Estimated by a model fitted to DFT

| crystal | symmetry | case | method | charge-conserving binding energy for Li_In(+1) + Si_In(+1) → Li_In–Si_In(+2) [eV] |
|---|---|---|---|---|
| bixbyite In2O3 | Ia-3 | Si_In substitution beside Li on the In site | estimated HSE06 | 0.84 |